Estimated by a model fitted to DFT

crystal	space group	system	theory	result
corundum (Al2O3)	-	complex of a Na_Al substitution and a Na atom occupying an Al site	ML-predicted HSE06	binding energy with the Fermi level at the valence band's top 0.75 eV
diamond cubic Si	Fd-3m	Pd_Si-Sb_Si pair	ML-HSE06	binding energy of the complex formed via Pd_Si(-1) + Sb_Si(+1) → Pd_Si–Sb_Si(0) 0.56 eV
C	Fd-3m	nearest-neighbour pair of Be substituting for C and interstitial F	surrogate HSE06	binding energy for Be_C(-1) + F_i(-1) → Be_C–F_i(-2) 0.38 eV
wurtzite AlN	P63mc	nearest-neighbour pair of one Nb atom in place of a host Al atom and a single Ag atom replacing Al	ML-estimated HSE06	pair binding energy (Ag_Al(-2) + Nb_Al(+1) → Ag_Al–Nb_Al(-1)) 1.33 eV
zinc-blende AlAs	-	I substituting for As paired with a Cu_i interstitial	ML-predicted HSE06	binding energy (positive if they attract) (Fermi level at the valence band's top) -0.65 eV
β-Ga2O3	-	F_O-Si_O pair	ML-predicted HSE06	energy released by the reaction F_O(+1) + Si_O(+2) → F_O–Si_O(+3) -0.3 eV
polar orthorhombic HfO2	-	nearest-neighbour pair of S occupying one O site and Al occupying one Hf site	surrogate HSE06	defect-pair binding energy for Al_Hf(-1) + S_O(+2) → Al_Hf–S_O(+1) 1.85 eV
molybdenite (MoS2)	P63/mmc	nearest-neighbor pair of a F atom at an interstitial site and Mn substituting for Mo	ML-HSE06	E_B (neutral) 0.89 eV
CuAu-I ordered InGaAs2	-	V_As-V_As pair, an ordered alloy	ML-estimated HSE06	complex binding energy for total charge +2 0.02 eV
3C-SiC	F-43m	1NN complex of a single S atom replacing C with the H interstitial	ML-estimated HSE06	defect-pair binding energy for S_C(+2) + H_i(-1) → S_C–H_i(+1) 1.44 eV
wurtzite GaN	-	F substituting for N as a nearest neighbour of As occupying one N site	ML-HSE06	binding energy (positive if they attract) (As_N(0) + F_N(+2) → As_N–F_N(+2)) 0.21 eV
rutile SnO2	-	one P atom in place of a host O atom directly beside the Mg-on-Sn substitution	estimated HSE06	binding energy (positive if they attract) (Mg_Sn(-2) + P_O(+5) → Mg_Sn–P_O(+3)) 4.81 eV